Estimated by a model fitted to DFT

polar orthorhombic HfO2, first-neighbour pair formed by a single Sr atom replacing Hf and W at a site normally held by Hf; estimated HSE06; pair binding energy (Sr_Hf(-2) + W_Hf(0) → Sr_Hf–W_Hf(-2)) 0.16 eV
wurtzite AlN [P63mc], Ag_Al-S_N pair; ML-estimated HSE06; binding energy (positive if they attract) (Ag_Al(0) + S_N(+1) → Ag_Al–S_N(+1)) 0.71 eV
wurtzite GaN, substitutional C on the N site and a single Fe interstitial on neighbouring sites; surrogate HSE06; Fermi-level-dependent binding energy at mid-gap 1.2 eV
Ga2O3, interstitial W carrying total charge +1, β-phase; ML-r2SCAN; migration barrier 0.92 eV